Estimates from a network trained on simulations for known or invented materials:

RbZn₄(BO₃)₃ (space group P2/c) was studied in ML-r²SCAN, where its shear modulus equals 24.1 GPa.
CoMnN₂ (space group P-3m1) was studied in ML-r²SCAN, where its shear modulus equals 114 GPa.
TiCrMnC (space group P4/nmm) was studied in ML-GGA-PBEsol, where its shear modulus equals 125 GPa.
Within ML-r²SCAN, MgV₆Ni₇ (space group C2/m) is found to have a shear modulus of 74 GPa.
La₄Pt₂O (space group I4/mmm) was studied in ML-r²SCAN, where its shear modulus equals 22.3 GPa.
Within ML-r²SCAN, Na₃In₂Ga₅Te₂O₁₈ (space group P-1) is found to have a shear modulus of 44.5 GPa.
Sc₃ZrSb₄ (space group Cmmm) was studied in ML-r2SCAN+rVV10, where its shear modulus equals 47.0 GPa.
Within ML-r²SCAN, Zr₅MnGa₃Co₂Sn (space group P4/mmm) is found to have a shear modulus of 56 GPa.
Within ML-r²SCAN, Ba₄Ti₃O₁₀ (space group I4/mmm) is found to have a shear modulus of 74 GPa.
Sr₆Ru₅Ga (space group Cmmm) was studied in ML-r²SCAN, where its shear modulus equals 22.3 GPa.
Cs4Zr2B7N7F12 (space group P3) was studied in ML-r²SCAN, where its shear modulus equals 20.3 GPa.
Y₂W₄Zn₃C₃ (space group C2/c) was studied in ML-r²SCAN, where its shear modulus equals 97 GPa.